Output of a DFT surrogate for materials that may not exist.

When Ca_Ge in GeS (Pnma, orthorhombic) (in the growth that favours it most) is calculated with ML-r²SCAN+rVV10 with HSE06 band edges (remark: further charges may be stable), the defect formation enthalpy with the Fermi energy at midgap is 0.62 eV.

When the GaAs1−xSbx (x = 0.75)–InxAl1−xAs (x = 0.9375) heterointerface (substrate: InAs(001)) is calculated with ML-HSE06 + SOC (remark: this method failed a lab check), the CBO (In0.9375Al0.0625As − GaAs0.25Sb0.75) is -0.52 eV.

We ran ML-r²SCAN on Ba2Ga3B3Pd18F4 (R-3m, rhombohedral) and found that its free-carrier plasma frequency is 2.48 eV.

When single-layer PbI2 in contact with Ca2N is calculated with ML-r²SCAN+rVV10, the work per unit area to rigidly separate the interface is 2.64 J/m2.

When amorphous Al0.81Sc0.19O1.5 is calculated with ML-r²SCAN (remark: a learned potential made the glass), the static dielectric constant is 10.4.

When SiAuS2Cl5F5 (R3m, rhombohedral) is calculated with ML-r²SCAN+rVV10, the shear modulus is 6.0 GPa.

We ran ML-HSE06 + SOC on GaP0.375Sb0.625/AlAs0.875P0.125 on GaAs(110) (remark: this method failed a lab check) and found that its VBO (GaP0.375Sb0.625 − AlAs0.875P0.125) is 1.33 eV.

We ran ML-r²SCAN on the (40-1) surface of HfFe3Zn9 (C2/m) and found that its surface formation energy is 1.55 J/m2.

We ran ML-r²SCAN with HSE06 band edges on Pd2B on GaN(0001) (remark: this method failed a lab check) and found that its electron Schottky barrier is 1.27 eV.

When the (10-11) surface plane of Y3SbSe3 (R3c, rhombohedral) is calculated with ML-r²SCAN, the ionization energy is 4.67 eV.

When Te_Be in CdBeTe2 (Cm, monoclinic) is calculated with ML-r²SCAN+rVV10 with HSE06 band edges (remark: further charges may be stable), the trap level Et − Ev (1+/0) is 0.44 eV.

We ran ML-DD-r²SCANH with spin-orbit coupling on Hg3TiO5 (P4/ncc, tetragonal) and found that its predicted Eg is 2.47 eV.